Compound & Symmetry & Case & Functional & Result \\
\hline
SrBi2S3O13 & Pnma & - & ML-HSE06 & predicted energy gap 5.73 eV \\
W & Pm-3n & dilute Se solute & ML-r²SCAN & heat of solution ΔH_sol from the pure element 2.69 eV \\